Estimates for ideal, clean interfaces

| formula | functional | work of separation (WoS) [J m-2] |
|---|---|---|
| cubic TiRu (111)/hexagonal MoN (11-20) junction | ML-r2SCAN+rVV10 | 4.03 |